Machine-learning estimates, not calculations

monoclinic HfO2, Sn_Hf-Fe_i complex by ML-HSE06 -> binding energy (positive if they attract) (Fermi level at mid-gap) 0.17 eV